1. monoclinic Cs₆Li₂ZrSn₃O₁₂ (C2/m): ML-DFT (r2SCAN) hole mass 6 m_e
2. a-Ni–C–H (42 at.% Ni, 29 at.% C and 29 at.% H, ρ = 1.916 g/cm³): ML-r2SCAN+rVV10 (remark: a learned potential made the glass) formation energy 0.3 eV/atom
3. AlPt on amorphous SiO2: ML-DFT (r2SCAN) (remark: a learned potential made the glass) unrelaxed work of separation 0.7 J/m²
4. CsBaGaTe3 (Cmcm): ML-HSE06+D3 predicted band gap 1.2 eV
5. tetragonal K₂NaAsCl₆ (I4/m): ML-r2SCAN+rVV10 hole mass 2.8 m_e
6. orthorhombic Ca₂MgWN₄ (Pmn2₁): ML-DFT (r2SCAN) (remark: without LO-TO splitting) highest zone-center phonon 898 cm-1
7. rhombohedral Y₄In₆Cu₁₀Pt₅Se₁₀S₁₅ (R3̄): ML-DFT (r2SCAN) electronic permittivity by r2SCAN 13
8. InP/a-Sr₀.₆Hf₀.₄O₁.₄ interface: ML-r2SCAN with hybrid band edges, after melting in r2SCAN (remark: this method failed a lab check) electron barrier 2.4 eV